crystal	symmetry	case	method	electron affinity [eV]
ZnBe5Te6	P3m1	(11-20) surface, from the bulk band edges	ML-r²SCAN+rVV10	3.13